Estimates, from a fitted model

For each compound: ML-estimated fundamental band gap [eV]; ML-estimated Debye temperature [kelvin]; ML-estimated static relative permittivity; ML-estimated polycrystalline bulk modulus [gigapascals]; ML-estimated melting point [K]
ZnNa6S4, 3.44 335 8.2 33 1241
Cs2TaCuS4, 2.91 157 6.8 19 1200
Y0.85Sb0.15GaS3, 2.54 292 13.1 55 1310
FeSr3Se4Br, 1.32 212 12.5 40 1386
Li3YV2O8, 3.43 478 9.9 76 1415
Si0.92Cu0.08, 0.86 550 16.8 90 1093
VGaO4, 3.03 514 10.5 110 1305
K2Nd2Zr3O10, 4.90 490 27.6 130 2329
Gd3Na5TeS6, 2.77 259 13.3 41 1511
TeH6C2SBr2, 2.42 175 5.2 10 412
Al0.9In0.1As0.75Sb0.25, 1.73 337 11.4 68 1480
PtCdCa3O6, 2.60 407 13.4 130 1911
In0.92B0.08N, 1.12 406 13.5 140 1586
B6ClCs3O10, 6.76 370 6.0 49 1132
As13Br3S17, 2.26 188 13.0 14 593
Sn0.96Zr0.04O2, 3.95 552 13.2 210 2135